Calculated results with some random noise added

## wurtzite ZnO, K(i)(+1)
approximate HSE06 results
hopping barrier for long-range diffusion (within the (0 0 1) plane): 0.02 eV

## La2O3 (space group P-3m1), +1 state of Li interstitial, hexagonal
approximate r2SCAN results
remark: The lowest form's or the saddle's largest moves, in the smaller cell and then in HSE06, add up to over 0.8 Å, so HSE06's value is less sure
migration barrier (within the (0 0 1) plane): 0.71 eV

## zinc-blende ZnTe, 0 state of interstitial Cr, unpaired electrons: 4
approximate r2SCAN results
remark: The search reached its limit of time before it had tried every likely hop, so a lower path is likelier than usual; In r2SCAN, at the highest saddle, a mostly filled level lies 0.15 eV above the host's conduction edge, so with that method's gap the defect may not hold this charge there; The lowest form's or the saddle's largest moves, in the smaller cell and then in HSE06, add up to over 0.8 Å, so HSE06's value is less sure
migration enthalpy (in all three dimensions): 0.52 eV

## wurtzite BeO, H interstitial [-1]
approximate r2SCAN results
migration barrier (within the (0 0 1) plane): 1.44 eV

## Y3Al5O12, S on O moving with a neighbouring V_O in the 0 charge state, garnet
approximate r2SCAN results
remark: At the highest saddle the closed shell isn't the lowest electronic state
diffusion barrier (along [1 -1 -1]): 3.2 eV

## HfO2, vacancy-assisted Ti on Hf sites (with V_Hf), q = -4, polar orthorhombic
approximate r2SCAN results
long-range migration barrier (along [0 0 1]): 2.19 eV

## ZnSe (space group F-43m), Ca migration by the vacancy mechanism, zinc-blende, on Zn's site, paired with a vacancy of Zn, charge -2
approximate HSE06 results
remark: The r2SCAN search in 128 sites also met a path whose top is at only about 1.3 eV
energy barrier for diffusion (excluding formation) (in all three dimensions): 1.18 eV

## Cu, F in interstitial configuration, fcc
approximate r2SCAN results
hopping barrier for long-range diffusion (in all three dimensions): 0.67 eV